Ti3HfGeSi4 (space group I4_1/amd, #141), (001) face by ML-DFT-r2SCAN => vacuum work function 4.31 eV
Ta3Be2GaC (space group P3m1, #156), (01-17) face by ML-DFT-PBEsol => vacuum work function 4.39 eV
Cr4Bi3Te (space group Pmmn), (001) surface by ML-r2SCAN+D4 => vacuum work function 4.46 eV
Ti9Sn4C6 (space group P-3m1, #164), (10-13) face by ML-DFT-r2SCAN => vacuum work function 4.00 eV
LaCu4Si2 (space group Cmmm, #65), (151) face by ML-DFT-r2SCAN => vacuum work function 3.81 eV
Mn3O2 (space group R-3c, #167), (01-12) face by ML-DFT-r2SCAN => vacuum work function 3.50 eV
TiZr2N (space group P4_2/n, #86), (120) face by ML-DFT-r2SCAN => vacuum work function 3.37 eV
La8Sn5Bi (space group R3c, #161), (12-32) face by ML-DFT-r2SCAN => vacuum work function 3.10 eV
Hf9W4Se (space group R-3, #148), (10-10) face by ML-DFT-r2SCAN => vacuum work function 3.48 eV
MgCu2P2 (space group I4/mmm), (114) surface by ML-DFT-r2SCAN => vacuum work function 4.54 eV
CaCu2P4 (space group Fddd, #70), (001) face by ML-DFT-r2SCAN => vacuum work function 3.35 eV
Zr3Fe2OsGe3 (space group P2/m, #10), (301) face by ML-DFT-r2SCAN => vacuum work function 4.02 eV
LaNiZn2 (space group Fm-3m, #225), (221) face by ML-DFT-r2SCAN => vacuum work function 3.02 eV
LaGa11 (space group I4_1/amd, #141), (100) face by ML-DFT-r2SCAN => vacuum work function 4.05 eV
ScHfAu2 (space group Fm-3m), (331) surface by ML-DFT-r2SCAN => vacuum work function 3.77 eV
Sr2Hf5AlPPt2 (space group P-62m), (11-21) surface by ML-DFT-PBEsol => vacuum work function 3.50 eV